Compound & Space group & Theory & Remark & Result \\
\hline
Hg2PuF8 & I-4 & ML-r2SCAN+U & without LO-TO splitting & highest zone-center phonon frequency 499 cm-1 \\
NiIrGe$_2$ & C2/m, No. 12 & ML-DFT (r2SCAN) & - & estimated band gap 0.0 eV \\
amorphous Mo57Al43 oxynitride with 42% N & - & ML-r2SCAN+rVV10 & a learned potential made the glass & Young's modulus 141 GPa \\
NaAsP2O8 & C2/m & ML-DFT (r2SCAN) & - & mean electron effective mass 1.1 m_e \\
CaMoF$_6$ & P-1, No. 2 & ML-r2SCAN+U & - & hole mass 18 m_e \\
Sr2CdSnO5 & Fddd & ML-DFT (r2SCAN) & - & mean electron effective mass 0.3 m_e \\
SrBiBSe$_4$ & C2/m, No. 12 & ML-hybrid DFT (HSE06) & - & electronic permittivity 7.1 \\
film of Na(110) on LiTaO$_3$(11−20) & - & ML-r2SCAN+rVV10 & this method failed a lab check & work of separation 0.8 J/m² \\
a-Ge$_{22}$Te$_{78}$ & - & an ML model of a learned potential & - & density 5.4 g/cm³ \\
a-Ge$_{27}$As$_{13}$Te$_{60}$ & - & ML-r2SCAN with HSE06's shift & a learned potential made the glass; this method failed a lab check & estimated Tauc gap 0.6 eV \\
Li$_4$FeRh$_5$O$_{11}$ & P6$_3$/mmc, No. 194 & ML-r2SCAN+U & without LO-TO splitting & highest zone-center phonon frequency 645 cm-1 \\
Y$_2$Pt$_3$ZnSn$_4$ & P-4m2, No. 115 & ML-DFT (r2SCAN) & - & formation energy -0.7 eV/atom \\